Rough figures, taken from calculations and perturbed at random.

The interfacial segregation energy (Ge bulk reference) obtained with approximate HSE06 for substitutional P on Ge or Si sites at the Ge/Si0.25Ge0.75(001) interface (1.59×10¹⁴ per cm²) (remark: the alloy is an ordered stand-in) is about 0.0 eV.
The approximate r2SCAN functional places the E_seg (relative to bulk Al0.25Ga0.75N) for a substitutional Sc impurity (Al or Ga site) at the Al0.25Ga0.75N/GaN(0001) interface (2.85×10¹⁴ per cm²) at about 0.1 eV.
Based on approximate r2SCAN, the interfacial segregation energy (Si bulk reference) for the GaP/Si(001) heterojunction with Pb replacing an interfacial Si atom (0.84×10¹⁴ per cm²) is estimated at about -0.10 eV.
The table lists the approximate HSE06 E_seg (relative to bulk GaAs) for Cu_i at the Al0.5Ga0.5As/GaAs(001) heterointerface (1.56×10¹⁴ per cm²) as about -0.23 eV.
In approximate r2SCAN, the E_seg (relative to bulk GaP) associated with the GaP/Si(001) heterojunction with F incorporated interstitially at the interface (0.84×10¹⁴ per cm²) is -0.29 eV.
System: Sb substituting for Ge or Si at the interface between Si0.5Ge0.5 and the Ge(001) substrate (1.55×10¹⁴ per cm²) (remark: the alloy is an ordered stand-in); functional: approximate HSE06; interfacial segregation energy (Ge bulk reference): -0.09 eV.
